Estimated by a model fitted to DFT

At the ML-HSE06 level, a copper interstitial beside arsenic replacing a tin atom in romarchite (SnO) shows a neutral binding energy of 0.83 eV.
According to ML-HSE06, the Cu interstitial next to substitutional Mg on the W site in 2H-WS2 (space group P63/mmc) has a binding energy with pair and constituents neutral of 2.07 eV.
According to estimated HSE06, Mn on Si's site next to interstitial Li in β-Si3N4 has a charge-conserving binding energy for Mn_Si(-1) + Li_i(+1) → Mn_Si–Li_i(0) of 1.1 eV.
At the ML-estimated HSE06 level, Al on C's site next to Pd on C's site in cubic diamond (C) shows a binding energy (Fermi level at the conduction band's bottom) of -0.91 eV.
According to surrogate HSE06, the Re_Ga-S_O complex in beta-Ga2O3 has an association energy for Re_Ga(0) + S_O(0) → Re_Ga–S_O(0) of 0.09 eV.
According to ML-predicted HSE06, a nearest-neighbor pair of fluorine in place of one selenium atom and copper substituting for tungsten in 2H-WSe2 has a binding energy (positive if they attract) (between neutral defects) of 1.9 eV.
According to ML-HSE06, the Be interstitial directly beside the V_O defect in α-quartz GeO2 has a binding energy (Fermi level at the host's own trapped hole's level) of -1.72 eV.
At the surrogate HSE06 level, a B_Si substitution paired with Se on the O site in low quartz (SiO2) shows a binding energy (positive if they attract) (B_Si(0) + Se_O(+1) → B_Si–Se_O(+1)) of 3.31 eV.
At the ML-predicted HSE06 level, Hf on the Al sublattice as a nearest neighbour of a single Ag atom replacing Al in wurtzite AlN (space group P63mc) shows a binding energy (positive if they attract) (Fermi level at the valence band's top) of -0.13 eV.
At the ML-HSE06 level, a nearest-neighbor pair of Te on the O site and Li replacing a Zn atom in wurtzite ZnO shows a binding energy evaluated at the valence band's top of 3.29 eV.
According to estimated HSE06, a single Be atom replacing Si in the first coordination shell of In at a site normally held by Si in 4H-SiC has a E_B (neutral) of 0.64 eV.
According to ML-HSE06, lithium substituting for zinc beside cadmium on the zinc site in sphalerite ZnSe has a binding energy associated with Cd_Zn(0) + Li_Zn(-1) → Cd_Zn–Li_Zn(-1) of 0.04 eV.